Rough figures, taken from calculations and perturbed at random

[approximate HSE06 hybrid DFT] cuprite (Cu2O), Mg–vacancy defect pair (MgCu–VO) (remark: Mg_Cu–v_O(+1) has rearranged away from the named sites): E_bind for Fermi energy at the valence band edge (positive means attraction) = 0.58 eV
[approximate HSE06 hybrid DFT] baddeleyite (ZrO2), Si–F defect pair (Si_Zr–F_i) (remark: Si_Zr–F_i(+1) can rearrange into a lower defect; Si_Zr–F_i can rearrange into a lower defect; the host may rearrange around Si_Zr–F_i(+1); the host may rearrange around F_i(0); F_i can rearrange into a lower defect): E_bind for Si_Zr[1+] + F_i[0] → (Si_Zr-F_i)[1+] (positive means attraction) = 0.37 eV
[approximate HSE06 hybrid DFT] alpha-quartz SiO2, C–Ga defect pair (CSi–GaSi) (remark: the host may rearrange around C_Si–Ga_Si(+1)): (0/1+) charge transition level below the CBM = 7.35 eV
[approximate HSE06 hybrid DFT] GaN, Si–H defect pair (Si_Ga–H_i): E_bind for Fermi energy at the valence band edge (positive means attraction) = -0.29 eV
[approximate HSE06 hybrid DFT] monoclinic Ga2O3, Ca–Mg defect pair (CaGa–MgGa) (remark: the host may rearrange around Ca_Ga–Mg_Ga(+1)): (0/1+) charge transition level above the VBM = 0.3 eV
[approximate HSE06 hybrid DFT] Si, Pt–Te defect pair (PtSi–TeSi): (0/1+) charge transition level above the VBM = 1.11 eV
[approximate HSE06 hybrid DFT] GaAs, S–Si defect pair (SAs–SiGa): E_bind for Fermi energy at the conduction band edge (positive means attraction) = 0.15 eV
[approximate HSE06 hybrid DFT] hexagonal La2O3 (P-3m1), Y on La's site next to a vacancy of O: (1+/2+) charge transition level above the VBM = 3.69 eV
[approximate HSE06 hybrid DFT] α-Al2O3 (R-3c), Y on Al's site next to a vacancy of Al (remark: Y_Al–v_Al can rearrange into a lower defect): (3-/1-) charge transition level above the VBM = 1.99 eV
[approximate HSE06 hybrid DFT] 4H-SiC (P63mc), Be on Si's site next to N on C's site: E_bind for neutral pair from neutral constituents (positive means attraction) = 4.35 eV
[approximate HSE06 hybrid DFT] monoclinic HfO2, Mg–H defect pair (Mg_Hf–H_i): (3-/1-) charge transition level above the VBM = 4.59 eV
[approximate HSE06 hybrid DFT] GaP, S–vacancy defect pair (SP–VP) (remark: the host may rearrange around S_P–v_P(0); S_P–v_P(-1) can rearrange into a lower defect; the host may rearrange around S_P–v_P(-1); S_P–v_P can rearrange into a lower defect): (1-/0) charge transition level above the VBM = 1.41 eV
[approximate HSE06 hybrid DFT] wurtzite AlN (P63mc), Ca on Al's site next to Li on Al's site (remark: the host may rearrange around Ca_Al–Li_Al(+1)): (0/1+) charge transition level above the VBM = 0.6 eV
[approximate HSE06 hybrid DFT] HfZrO4 (Pc), F on O's site next to W on Hf's site, an ordered alloy: E_bind for F_O[1+] + W_Hf[0] → (F_O-W_Hf)[1+] (positive means attraction) = 0.29 eV
[approximate HSE06 hybrid DFT] HfSiO4 (I41/amd), P on Si's site next to Ti on Hf's site (remark: P_Si–Ti_Hf(-5) may not be converged; some electrons of P_Si(-3) may be the host's own): E_bind for P_Si[3-] + Ti_Hf[2-] → (P_Si-Ti_Hf)[5-] (positive means attraction) = -0.47 eV
[approximate r2SCAN meta-GGA] bixbyite In2O3 (Ia-3), diffusion of interstitial Ta, q = +5 (remark: In r2SCAN a form with the displaced host atom further from the guest, or the host further rearranged, lies up to 1.2 eV below the lowest compact form): three-dimensional migration energy = 1.77 eV
[approximate HSE06 hybrid DFT] ZnO, Cu–Sn defect pair (CuZn–SnZn): E_bind for Cu_Zn[0] + Sn_Zn[2+] → (Cu_Zn-Sn_Zn)[2+] (positive means attraction) = -0.05 eV
[approximate HSE06 hybrid DFT] beta-Si3N4, Mg–P defect pair (MgSi–PSi): E_bind for Mg_Si[2-] + P_Si[1-] → (Mg_Si-P_Si)[3-] (positive means attraction) = -0.8 eV
[approximate HSE06 hybrid DFT] BN (F-43m), Mg on B's site next to interstitial H: E_bind for neutral pair from neutral constituents (positive means attraction) = 5.27 eV
[approximate HSE06 hybrid DFT] 2H-MoS2, Cl–W defect pair (ClS–WMo): E_bind for neutral pair from neutral constituents (positive means attraction) = -0.43 eV
[approximate HSE06 hybrid DFT] InGaZnO4 (P2/m), Sn–Zn defect pair (SnGa–ZnGa), long-range-ordered alloy: (0/1+) charge transition level above the VBM = 0.07 eV